Surrogate-model predictions

Crystal, Theory, Remark, Result
CaFe2O4-type SrY₂O₄ (001)/cubic Lu₂Ti₂O₇ (110) stack, surrogate r2SCAN+rVV10, -, work of separation per unit area 1.5 J/m^2
bcc Mo (100)/α-Ti₃SiC₂ (101̄2) stack, surrogate r2SCAN+rVV10, -, work of separation per unit area 4.6 J/m^2
hexagonal Pt₂B (0001)/cubic Li₂Te (111) stack, surrogate r2SCAN+rVV10, this method failed a lab check: work of separation, work of separation per unit area 1.3 J/m^2
β-Mn-type Mo₃Al₂C (110)/perovskite KTaO₃ (110) stack, surrogate r2SCAN+rVV10, this method failed a lab check: work of separation, work of separation per unit area 1.8 J/m^2
P4/mmm MnIr(101) on P4/mmm TaRu(110), surrogate r2SCAN+rVV10, -, work of separation per unit area 4.7 J/m^2
cubic SrTl (111)/cubic TiN (100) stack, surrogate r2SCAN+rVV10, -, work of separation per unit area 1 J/m^2
trigonal Ti₂O (0001)/tetragonal Ag₂BaGeS₄ (100) stack, surrogate r2SCAN+rVV10, this method failed a lab check: work of separation, work of separation per unit area 2.9 J/m^2
Cu₃Au (111) on top of MgO (110), surrogate r2SCAN+rVV10, this method failed a lab check: a work of adhesion's change between two substrates, interface separation energy 1.5 J/m^2